Approximate values from a learned model for materials that may not exist (not simulated directly).

According to ML-hybrid DFT (HSE06), Sr2YTaO6 in P-1, No. 2 has a predicted minimum direct band gap with spin-orbit coupling of 5.4 eV.
According to ML-hybrid DFT (HSE06), BiTiNbO6 in P-31c, No. 163 has a predicted minimum direct band gap with spin-orbit coupling of 2.7 eV.
According to ML-GW (G0W0@HSE06), CdIn4N4Se in R3m has a predicted minimum direct band gap with spin-orbit coupling of 0.8 eV.
At the ML-hybrid DFT (HSE06) level, Fr3IrF6 in C2/m, No. 12 shows a predicted minimum direct band gap with spin-orbit coupling of 4.1 eV.
According to ML-r2SCAN+rVV10, Rb2NaAs in P63/mmc has a predicted minimum direct band gap with spin-orbit coupling of 0.4 eV.
According to ML-hybrid DFT (HSE06), RaBa2N2 in P21/c, No. 14 has a predicted minimum direct band gap with spin-orbit coupling of 1.2 eV.
At the ML-r2SCAN+rVV10 level, K3RbBi3WS10 in P21/m, No. 11 shows a predicted minimum direct band gap with spin-orbit coupling of 0.5 eV.
At the ML-r2SCAN+rVV10 level, Sr3SbAs in P21/c, No. 14 shows a predicted minimum direct band gap with spin-orbit coupling of 1.0 eV.
According to ML-hybrid DFT (HSE06), Sb46H26Cl6 in P-1 has a predicted minimum direct band gap with spin-orbit coupling of 0.9 eV.
According to ML-r2SCAN+rVV10, Na2KAlN2 in Ibam, No. 72 has a predicted minimum direct band gap with spin-orbit coupling of 1.8 eV.
According to ML-DFT (r2SCAN), TaWFeCoSn2 in R3m, No. 160 has a predicted minimum direct band gap with spin-orbit coupling of 1.2 eV.
At the ML-hybrid DFT (HSE06) level, Na2CaThF8 in I-4m2 shows a predicted minimum direct band gap with spin-orbit coupling of 9.0 eV.
At the ML-DFT (r2SCAN) level, RaZr(AsO4)2 in C2/m, No. 12 shows a predicted minimum direct band gap with spin-orbit coupling of 4.6 eV.
At the ML-DFT (r2SCAN) level, YBiO3 in P21/m, No. 11 shows a predicted minimum direct band gap with spin-orbit coupling of 2.5 eV.
At the ML-r2SCAN+rVV10 level, NaTlLi2Cl6 in R3, No. 146 shows a predicted minimum direct band gap with spin-orbit coupling of 2.7 eV.
According to ML-hybrid DFT (HSE06), InAuSe4 in P3m1 has a predicted minimum direct band gap with spin-orbit coupling of 1.0 eV.
At the ML-hybrid DFT (HSE06) level, Rb2Bi2Ga2O7 in P-3m1 shows a predicted minimum direct band gap with spin-orbit coupling of 4.5 eV.
According to ML-r2SCAN+rVV10, Rb3K2CuSb2 in R-3m, No. 166 has a predicted minimum direct band gap with spin-orbit coupling of 1.4 eV.
According to ML-GW (G0W0@r2SCAN), MgZn4Se5 in I-4 has a predicted minimum direct band gap with spin-orbit coupling of 2.9 eV.
According to ML-hybrid DFT (HSE06), Ra5Nb2O10 in Cmc21, No. 36 has a predicted minimum direct band gap with spin-orbit coupling of 4.1 eV.
According to ML-r2SCAN+rVV10, Mg7AlZn2Te7As3 in P-1, No. 2 has a predicted minimum direct band gap with spin-orbit coupling of 1.5 eV.
According to ML-DFT (r2SCAN), KSb(NO3)H3 in P21/c, No. 14 has a predicted minimum direct band gap with spin-orbit coupling of 3.9 eV.
At the ML-r2SCAN+rVV10 level, ZnLa2SnAs4 in I-42m shows a predicted minimum direct band gap with spin-orbit coupling of 0.3 eV.
At the ML-r2SCAN+rVV10 level, Tl2GeBe2Cl8 in R-3m, No. 166 shows a predicted minimum direct band gap with spin-orbit coupling of 3.9 eV.